Estimated by a model fitted to DFT

the Pb(111) [Fm-3m]/SrMg2Sb2(10-11) [P-3m1] interface was studied in estimated r2SCAN+rVV10 (remark: this method failed a lab check: work of separation), where its W_sep equals 0.6 J/m2. the RhSi(110) [P213]/SrHfO3(001) [Pnma] interface was studied in estimated r2SCAN+rVV10 (remark: this method failed a lab check: work of separation), where its W_sep equals 1.6 J/m2. the Ti5Al2C3(0001) [R-3m]/AlAs(111)A [F-43m] interface was studied in estimated r2SCAN+rVV10 (remark: this method failed a lab check: work of separation), where its W_sep equals 2.8 J/m2. Within estimated r2SCAN+rVV10, the Ru(10-11) [P63/mmc]/TiSi(210) [Pnma] interface is found to have a W_sep of 4.9 J/m2. Within estimated r2SCAN+rVV10, the Li2AgSb(110) [F-43m]/AlInP2(100) [P-4m2] [zincblende (110)] interface is found to have a W_sep of 0.8 J/m2. the YB12(111) [Fm-3m]/Ag3Sn(100) [Pmmn] interface was studied in estimated r2SCAN+rVV10, where its W_sep equals 1.9 J/m2. the Pd5B2(100) [C2/c]/MgB9N(0001) [R-3m] interface was studied in estimated r2SCAN+rVV10 (remark: this method failed a lab check: work of separation), where its W_sep equals 3 J/m2. Within estimated r2SCAN+rVV10, a TiAl(101)/Nb2O5(110) stack (remark: this method failed a lab check: a work of adhesion's change between two substrates) is found to have a W_sep of 2.2 J/m2. the Al(100) [Fm-3m]/SrTl(110) [Pm-3m] interface was studied in estimated r2SCAN+rVV10, where its W_sep equals 1.5 J/m2. the Al(110) [Fm-3m]/NbGe2(10-10) [P6222] interface was studied in estimated r2SCAN+rVV10, where its W_sep equals 2.6 J/m2. Fm-3m YSb(100) on Cmcm NbB(111) was studied in estimated r2SCAN+rVV10, where its W_sep equals 2.3 J/m2. Within estimated r2SCAN+rVV10, P63/mmc Nd(0001) on Pm-3m HfRu(111) is found to have a W_sep of 3.5 J/m2. Within estimated r2SCAN+rVV10, the NdPt2(111) [Fd-3m]/VRh3(111) [Pm-3m] interface is found to have a W_sep of 3.8 J/m2. the Sr(10-10) [P63/mmc]/PtGe2(110) [Pnnm] interface was studied in estimated r2SCAN+rVV10, where its W_sep equals 1.9 J/m2. Pm-3m VRh3(110) on P-3m1 Ta2C(01-11) was studied in estimated r2SCAN+rVV10, where its W_sep equals 4.3 J/m2. P21/c MoO2(100) on I41md TaAs(001) was studied in estimated r2SCAN+rVV10, where its W_sep equals 3.2 J/m2. the In(001) [I4/mmm]/Cu(110) [Fm-3m] interface was studied in estimated r2SCAN+rVV10, where its W_sep equals 2.3 J/m2. Within estimated r2SCAN+rVV10, the W2C(010) [Pbcn]/Pt2Te3(0001) [R-3m] interface is found to have a W_sep of 2 J/m2. Within estimated r2SCAN+rVV10, the Ir(100) [Fm-3m]/V3Ge(110) [Pm-3n] interface is found to have a W_sep of 6.9 J/m2. Within estimated r2SCAN+rVV10, the ZnGa2O4(100) [Fd-3m]/CaCl2(010) [Pnnm] interface is found to have a W_sep of 1.3 J/m2. Within estimated r2SCAN+rVV10, the Ta(100) [Im-3m]/Zr9S2(001) [I41/amd] interface is found to have a W_sep of 3.9 J/m2. the PtIn2(111) [Fm-3m]/BaMoO4(001) [I41/a] interface was studied in estimated r2SCAN+rVV10 (remark: this method failed a lab check: work of separation), where its W_sep equals 0.6 J/m2. Pt3Sn(111) on TiO2(001) (anatase structure) was studied in estimated r2SCAN+rVV10 (remark: this method failed a lab check: a work of adhesion's change between two substrates), where its W_sep equals 0.9 J/m2. Within estimated r2SCAN+rVV10, Ga(010) on Re-ended ReB2(0001) (rhenium diboride structure) (remark: this method has passed no lab check, and failed one on pairs that react) is found to have a W_sep of 3.6 J/m2.